Surrogate-model predictions

{"formula": "Fm-3m HfC(100) on P-4m2 AlInAs2(100) [zincblende (110)]", "xc": "ML-r2SCAN+rVV10", "remark": "this method failed a lab check: work of separation", "work of separation [J/m²]": 1.38}
{"formula": "GaAs (100) with a PdGa (100) overlayer", "xc": "ML-r2SCAN+rVV10", "remark": "this method failed a lab check: work of separation", "work of separation [J/m²]": 1.35}